Properties predicted by machine learning for materials that may not exist.

| formula | space group | method | product of electrical resistivity ρ and carrier mean free path λ [×10⁻¹⁶ Ω m²] |
|---|---|---|---|
| trigonal Sc3Fe2Ag4 | P-3m1, trigonal | ML-r2SCAN meta-GGA | 19.0 |
| tetragonal CaMgAs2 | P4/nmm, tetragonal | ML-r2SCAN meta-GGA | 25.8 |
| orthorhombic HfFePdCu | Pmmm, orthorhombic | ML-r2SCAN meta-GGA | 19.5 |
| Ti5Ni6Zn | Immm | ML-r2SCAN meta-GGA | 13.7 |
| monoclinic Ta5Mo11 | Pm, monoclinic | ML-r2SCAN meta-GGA | 9.9 |
| orthorhombic Ac6AuSn2 | Immm, orthorhombic | ML-r2SCAN meta-GGA | 48.3 |
| PdCu3Bi8 | R-3 | ML-r²SCAN+rVV10 | 16.0 |
| hexagonal Sc3PdPtNi3 | P-6, hexagonal | ML-r2SCAN meta-GGA | 15.3 |
| Ti15OsS32 | Cm | ML-r2SCAN meta-GGA | 152 |
| orthorhombic CaSb5Sn2 | Immm, orthorhombic | ML-r2SCAN meta-GGA | 17.0 |
| GaFeP2 | Cmmm | ML-r2SCAN meta-GGA | 40.3 |
| hexagonal La3Y4In4 | P-6m2, hexagonal | ML-r2SCAN meta-GGA | 43.5 |
| tetragonal Mg2Sc2Al2CrFe | P4/mmm, tetragonal | ML-r2SCAN meta-GGA | 21.9 |
| orthorhombic Ti2Si2Au | Immm, orthorhombic | ML-r2SCAN meta-GGA | 17.0 |
| monoclinic Mg8ZrMnGaSiPd | P2/m, monoclinic | ML-r2SCAN meta-GGA | 31.2 |
| rhombohedral Sc2V2Fe15 | R-3m, rhombohedral | ML-r2SCAN meta-GGA | 20.8 |
| monoclinic Pd4AgAl | C2/m, monoclinic | ML-r2SCAN meta-GGA | 11.3 |
| rhombohedral LaCo2Ge | R-3m, rhombohedral | ML-r2SCAN meta-GGA | 17.6 |
| monoclinic Zr4Fe2Pd5 | P2/m, monoclinic | ML-r2SCAN meta-GGA | 18.9 |
| Cu3Ag2Sn5Bi10Se20 | P2/m | ML-r²SCAN+rVV10 | 51.8 |
| monoclinic SrPd2Ga2 | C2/c, monoclinic | ML-r2SCAN meta-GGA | 24.8 |
| tetragonal MnPt4CuGa2 | P4/mmm, tetragonal | ML-r2SCAN meta-GGA | 13.5 |
| tetragonal Hf3Zr2CoSiGe3 | I-4m2, tetragonal | ML-r2SCAN meta-GGA | 28.1 |
| Hf4AlSnC2 | P-6m2 | ML-r2SCAN meta-GGA | 18.6 |
| tetragonal ScAlGaCoSe | P4/nmm, tetragonal | ML-r2SCAN meta-GGA | 24.5 |
| tetragonal Ge4Bi2Pt15Rh5 | P4mm, tetragonal | ML-r2SCAN meta-GGA | 18.1 |
| trigonal Ti6In2N | P-3m1, trigonal | ML-r2SCAN meta-GGA | 31.6 |
| orthorhombic CdNiGe | Cmmm, orthorhombic | ML-r2SCAN meta-GGA | 13.1 |
| orthorhombic CaPt2Si | Pnma, orthorhombic | ML-r2SCAN meta-GGA | 19.1 |
| hexagonal Hf3AlPd2In3 | P-6, hexagonal | ML-r2SCAN meta-GGA | 28.6 |
| Zr2GaMg6 | P-3m1 | ML-r2SCAN meta-GGA | 20.0 |
| cubic YCu5 | F-43m, cubic | ML-r2SCAN meta-GGA | 13.6 |